# Surrogate-model predictions for known or invented materials

Ca2NbAl2AsO10 in P21/c, (001) surface; ML-r2SCAN; estimated surface band gap 3.2 eV
Ag5(AsO4)Se in P4/nmm, (100) surface; ML-r2SCAN; estimated surface band gap 0.4 eV
Ca4Sb2O in I4/mmm, (101) surface; ML-r2SCAN; estimated surface band gap 1.1 eV
CdIrF₆ in No. 148, (011̄2) facet; ML-r2SCAN; estimated surface band gap 0.3 eV
CaTiO4 in P-1, (001) surface; ML-r2SCAN; estimated surface band gap 2.9 eV
Zn₃Fe₃SbSi₂O₁₄ in No. 150, (101̄0) facet; ML-r2SCAN+U; estimated surface band gap 1.8 eV
LiClO₃ in No. 33, (010) facet; ML-r2SCAN; estimated surface band gap 6.0 eV
CsLiCdBr₄ in No. 11, (201̄) facet; ML-r2SCAN+rVV10; estimated surface band gap 3.7 eV
BaYScTe4 in P2/m, (001) surface; ML-r2SCAN+rVV10; estimated surface band gap 0.7 eV
CsTm(CO3)2 in C2/c, (010) surface; ML-r2SCAN (remark: 4f levels left out); estimated surface band gap 4.3 eV
NaSbTe2 in R-3m, (0001) surface; ML-r2SCAN+rVV10; estimated surface band gap 0.9 eV
Rb₃NiH₅ in No. 127, (210) facet; ML-r2SCAN; estimated surface band gap 2.1 eV